Estimates, from a fitted model

# ML-estimated hardness [GPa]; ML-estimated Young's modulus [GPa]; ML-estimated highest zone-center phonon frequency [cm^-1]
CeMn2Al (Fm-3m), 5.3 102 320
ScPS4 (scandium thiophosphate), 2.36 40.1 610
SrP6, 4.05 49.8 530
AlFe2, 4.58 194 340
SiGeW, 10.1 384 400
Ti0.03V0.97, 2.47 101 290
Ti0.8Ta0.2, 2.75 82 260
NdAgAl3, 3.48 121 340